Estimates only: a machine-learned model predicted what each named method would give, and no value below is a calculation or measurement. Some random noise has been added.

Note on the Os(0001)/ZrO2-ended cubic perovskite-type BaZrO3(001) interface after the addition of a sheet density of 5.7e14 F atoms per cm² (remark: this method failed a lab check: a work of adhesion's change between two substrates): interfacial work of separation (both surfaces relaxed, impurity retained by the one that binds it more strongly) with estimated r2SCAN+rVV10 is 1.08 J/m².
Density functional theory with estimated r2SCAN puts the interfacial work of separation (both surfaces relaxed, impurity retained by the one that binds it more strongly) for a layer of Sn(100) on a substrate of Ga2O3(100) (β-gallia structure) with 7.3 atoms of O per square nanometre sandwiched between them (remark: not checked against measurements) at 0.4 J/m².
For the AgMg(110)/MoB2(10-14) (rhombohedral MoB2 structure) interface after the addition of C at a dose of 4.3e14 cm^-2 (remark: not checked against measurements), the relaxed film-substrate work of separation at the estimated r2SCAN level of theory is 2.0 J/m².
Within the estimated r2SCAN approximation, the relaxed separation work (lower of the values for leaving the impurity on the film or on the substrate) for NiAl(110) on ThO2(111) (fluorite structure) with 6.3e14 Mn atoms per square centimetre between them (remark: not checked against measurements) takes the value 1.7 J/m².
The relaxed separation work (lower of the values for leaving the impurity on the film or on the substrate) for Cu(111) on SrO-ended cubic perovskite-type SrTiO3(001) with O at an areal density of 11.9 nm^-2 where the two meet (remark: not checked against measurements), according to estimated r2SCAN, is 0.50 J/m².
For the Os(0001)/monoclinic tungsten trioxide-type WO3(001) boundary decorated with 8.3e14 C atoms per square centimetre (remark: this method failed a lab check: a work of adhesion's change between two substrates), the relaxed work of separation (impurity left on the energetically preferred surface) expected from estimated r2SCAN+rVV10 is 0.96 J/m².
The short answer is that the estimated r2SCAN work of adhesion (energy per area to part the interface into relaxed surfaces, leaving the impurity where the energy is lower) for Au(111)/WO3(001) (monoclinic tungsten trioxide structure) with 12.0 H atoms per square nanometre between film and substrate (remark: not checked against measurements) is about 0.07 J/m².
Estimated r2SCAN puts the relaxed film-substrate work of separation for bixbyite-type Sc2O3(110) covered first with Al at 1.25 monolayer coverage and then with Ba(110) (remark: not checked against measurements) at 0.6 J/m².
This section concerns W(110) on SrO-ended cubic perovskite-type SrTiO3(001) with Mg impurities at 4.9e14 cm⁻² between them (remark: this method failed a lab check: a work of adhesion's change between two substrates), whose work of separation (relaxed, with the impurity staying on whichever surface gives the lower energy) in estimated r2SCAN+rVV10 is 1.6 J/m².
In this work, the relaxed separation work (lower of the values for leaving the impurity on the film or on the substrate) for Cd(0001) on NiGe(111) (MnP structure) with 4.9e14 atoms/cm² of N where the two meet (remark: this method has passed no lab check, and failed one on pairs that react) at the estimated r2SCAN+rVV10 level is about 1.28 J/m2.
For the Au(001)-on-Pd2Si(0001) (Fe2P structure) interface carrying 3/4 ML of P (remark: this method has passed no lab check, and failed one on pairs that react), the work of adhesion (energy per area to part the interface into relaxed surfaces, leaving the impurity where the energy is lower) at the estimated r2SCAN+rVV10 level of theory is 1.6 J/m2.
For the work of separation after relaxation of an interface holding S at 1 monolayer coverage between In(101) and TiO2-ended cubic perovskite-type SrTiO3(001) (remark: not checked against measurements), estimated r2SCAN yields 0.41 J/m2.
At the estimated r2SCAN level, the relaxed adhesion energy (work per area to split the interface, minimized over which surface keeps the impurity) for the interface between TiN(001) and Ta-ended Ta2AlC(0001) (211 MAX structure) containing a sheet density of 1.3e15 O atoms per cm² (remark: not checked against measurements) is 0.62 J/m².
We consider Rh(111) deposited over 13.5 atoms/nm² of Al on BeAl2O4(100) (olivine structure) (remark: this method failed a lab check: a work of adhesion's change between two substrates), for which the estimated r2SCAN+rVV10 relaxed separation work (lower of the values for leaving the impurity on the film or on the substrate) is 1.8 J/m².
Density functional theory with estimated r2SCAN+rVV10 puts the relaxed work of separation (cost per unit area of detaching the film, with the impurity on the more favourable face) for Al(111) in contact with MgF2(110) (rutile structure) across an interface containing 7.6 atoms/nm² of Cr (remark: this method failed a lab check: a work of adhesion's change between two substrates) at 0.7 J/m².
When TiAl(101) on HfO2(111) (baddeleyite structure) with H impurities at 7.2e14 cm⁻² trapped beneath the film (remark: not checked against measurements) is treated with estimated r2SCAN, the relaxed film-substrate work of separation is 0.7 J/m².
